To the reader: each result here is what a machine-learned model estimates the named functional would give, not a calculation or measurement. Some random noise has been added.

Turning to NbC(110) (rock salt type) coated with Au(111), with 12.1 Cl atoms per square nanometre at the boundary (remark: this method has passed no lab check, and failed one on pairs that react), the estimated r2SCAN+rVV10 relaxed interfacial work of separation amounts to about 1.08 J/m².
At the estimated r²SCAN level, the best-site segregation energy (interface minus semiconductor interior) for an interstitial Na atom at the junction of Sb and Si(001) (remark: an idealized interface) is -2.7 eV.
For Al at a site normally held by Si at the buried interface of Zr5Te4-covered Si(001) (remark: an idealized interface), we find the estimated r²SCAN segregation energy (best interface site versus semiconductor bulk, negative values favour pile-up) to be about -1.5 eV.
For reference, the estimated HSE pairing energy for neutral pair from neutral constituents (positive if bound) for a nearest-neighbor Bi<sub>Si</sub>–Sb<sub>Si</sub> pair in zinc-blende Si<sub>0.5</sub>Ge<sub>0.5</sub> (compositionally ordered alloy) is 0.1 eV.
At the estimated HSE level, the binding energy (positive if they attract) (between neutral defects) for the As<sub>Si</sub>-As<sub>Si</sub> associate in zinc-blende SiGe (atomically ordered alloy) is about 0.67 eV.
Based on estimated r2SCAN+rVV10, the work of separation for Pb(111)/B-terminated TaB2(0001) (aluminium diboride type) with 8.1e14 H atoms per square centimetre between film and substrate (remark: this method has passed no lab check, and failed one on pairs that react) is estimated at 0.3 J/m².
For the TiAl(101)/AlF3(01-12) (rhombohedral trifluoride type) interface with B at a coverage of 0.20 ML (remark: this method failed a lab check: a work of adhesion's change between two substrates), the work of separation expected from estimated r2SCAN+rVV10 is 0.9 J/m².
